Surrogate-model predictions

When TaN(10-10) (P-62m) on Nd2O2Se(0001) is calculated with estimated r2SCAN+rVV10 (remark: this method failed a lab check: work of separation), the work of separation W_sep is 2.18 J/m2.